Provenance: each value below was estimated by a machine-learned model emulating the named method, and none was calculated or measured. Some random noise has been added.

For the defect formed when a vacant Si site captures Cu at an interstitial site in ZrSiO4 (I41/amd), we find the ML-predicted HSE06 binding energy (energy released when two neutral defects form a neutral pair) to be 9.3 eV.
With exchange and correlation described by ML-predicted HSE06, the neutral binding energy (referenced to the two isolated neutral defects, positive if pairing is favoured) for Be on the La sublattice directly beside a single vanadium interstitial in hexagonal La2O3 is 5.6 eV.
With exchange and correlation described by ML-predicted HSE06, the binding energy (separated minus paired, all defects neutral) for the C-on-Si substitution as a nearest neighbour of a single Zn interstitial in β-Si3N4 is 1.5 eV.
System: the F_S substitutional defect next to the vanadium adatom in monolayer MoS2; functional: ML-predicted HSE06; pair binding strength (energy by which the neutral pair lies below its separate neutral constituents): 3.0 eV.
As for crystalline InGaZnO4, with Ga and Zn ordered in rows containing one Ag atom in an interstitial position and Ba on the In sublattice as nearest neighbours, the neutral-pair binding energy with ML-predicted HSE06 comes out at about 3.19 eV.
As for the 1NN complex of the Br_As substitutional defect with an interstitial vanadium atom in BAs (remark: all defects neutral), the pair binding energy with ML-predicted HSE06 comes out at about 1.34 eV.
ML-predicted HSE06 | Be at a site normally held by In in the first coordination shell of N at a site normally held by P in InP (remark: all defects neutral) | defect-pair binding energy | 0.2 eV
Estimated pair binding strength (energy by which the neutral pair lies below its separate neutral constituents) for an extra Nb atom between lattice sites and Br on the O sublattice side by side in bixbyite In2O3 (ML-predicted HSE06): about -1.38 eV.
Property: complex binding energy (sum of the two neutral formation energies minus that of the neutral pair); system: the 1NN complex of B occupying one Ga site with an empty Ga lattice site in β-Ga2O3; ML-predicted HSE06 value: about 0.26 eV.
Question: For the Fe interstitial next to a single H atom replacing N in BN (P63/mmc) (remark: all defects neutral), what is the pairwise binding energy in ML-predicted HSE06? Answer: 5.1 eV.
If ML-predicted HSE06 is used for the B-on-Zn substitution adjacent to the O vacancy in ZnO, the resulting binding energy (separated minus paired, all defects neutral) is 0.3 eV.
Note on a pair of adjacent defects in InP comprising Zr substituting for In and the Zn-on-In substitution: neutral-pair binding energy (positive when the pair is more stable than its separate neutral parts) with ML-predicted HSE06 is 1.42 eV.
If ML-predicted HSE06 is used for α-quartz SiO2 containing the Zr-on-Si substitution and one Zr atom in an interstitial position as nearest neighbours, the resulting complex binding energy (sum of the two neutral formation energies minus that of the neutral pair) is 2.37 eV.
For an extra Ni atom between lattice sites with one O atom in an interstitial position as its nearest neighbour in Si2N2O, the defect binding energy (pair and separate parts all uncharged, positive means bound) expected from ML-predicted HSE06 is 3.7 eV.
If ML-predicted HSE06 is used for a complex of Te on the F sublattice and the Sn_Ca substitutional defect at nearest-neighbour separation in CaF2, the resulting neutral-pair binding energy (positive when the pair is more stable than its separate neutral parts) is about 6.5 eV.
The binding energy (separated minus paired, all defects neutral) for BN (P63/mmc) with Ga occupying one B site sitting right next to one F atom in an interstitial position, according to ML-predicted HSE06, is about 1.87 eV.
